1. amorphous P50Ga26Sn24 oxide: ML-r2SCAN+rVV10 (remark: a learned potential made the glass) E_form -2.15 eV/atom
2. amorphous HfO2-Y2O3 (25.8 mol% Y2O3, balance HfO2): ML-r2SCAN+rVV10 (remark: a learned potential made the glass) E_form -3.77 eV/atom
3. amorphous Hf60Fe22Si18 oxide: ML-r2SCAN+rVV10 (remark: a learned potential made the glass) E_form -3.29 eV/atom
4. amorphous Si0.92In0.08OxNy (N/(N+O) = 0.09): ML-r2SCAN+rVV10 (remark: a learned potential made the glass) E_form -2.67 eV/atom
5. amorphous In0.37Y0.33Ga0.3O1.5: ML-r2SCAN+rVV10 (remark: a learned potential made the glass) E_form -2.52 eV/atom
6. amorphous Ge50Se45Si5: ML-r2SCAN+rVV10 (remark: a learned potential made the glass) E_form -0.10 eV/atom
7. amorphous Si0.27C0.73 (ρ = 2.631 g/cm³): ML-r2SCAN+rVV10 (remark: a learned potential made the glass) E_form 0.52 eV/atom
8. amorphous Si0.91N0.09 (ρ = 2.271 g/cm³): ML-r2SCAN+rVV10 (remark: a learned potential made the glass) E_form 0.13 eV/atom